Task: estimate the ML-r2SCAN+rVV10 and r2SCAN result for MgAlIrS4 (magnesium aluminum iridium sulfide) [Imma, orthorhombic].
Answer: position of the strongest infrared absorption band 340 cm^-1